Machine-learning estimates, not calculations

[ML-predicted r²SCAN+rVV10] Fm-3m NdSb(100) on P63/m Si3N4(11-20) (remark: this method failed a lab check: work of separation): separation work = 1.82 J/m²
[ML-predicted r²SCAN+rVV10] Cmcm ZrSi2(001) on Fm-3m ThN(100): separation work = 1.99 J/m²
[ML-predicted r²SCAN+rVV10] R-3m KNdTe2(0001) on Pnma SrCaSn(100): separation work = 0.59 J/m²
[ML-predicted r²SCAN+rVV10] MgBr2(0001) on BiTaO4(010): separation work = 0.17 J/m²
[ML-predicted r²SCAN+rVV10] TiSi2(010) (C54 type)/V(110) interface (remark: this method has passed no lab check, and failed one on pairs that react): ideal work of separation (W_sep) = 4.45 J/m²
[ML-predicted r²SCAN+rVV10] Nb(100) on TiGa3(001): separation work = 3.58 J/m²
[ML-predicted r²SCAN+rVV10] Pm-3m PdCu3(100) on Pna21 ZnSiN2(010) (remark: this method failed a lab check: work of separation): separation work = 2.2 J/m²
[ML-predicted r²SCAN+rVV10] rutile-type RuO2(101)/Pb(001) interface (remark: this method has passed no lab check, and failed one on pairs that react): ideal work of separation (W_sep) = 1.24 J/m²
[ML-predicted r²SCAN+rVV10] FeNi3(110) on CuAl2(110): separation work = 4.19 J/m²
[ML-predicted r²SCAN+rVV10] Ta-terminated 211 MAX-type Ta2AlC(0001)/Tl(0001) interface (remark: this method has passed no lab check, and failed one on pairs that react): ideal work of separation (W_sep) = 2.17 J/m²
[ML-predicted r²SCAN+rVV10] Fm-3m Cu(100) on Pm-3m CuAu3(100): separation work = 3.24 J/m²
[ML-predicted r²SCAN+rVV10] zircon-type YVO4(100)/CoAl(110) interface (remark: this method failed a lab check: a work of adhesion's change between two substrates): ideal work of separation (W_sep) = 1 J/m²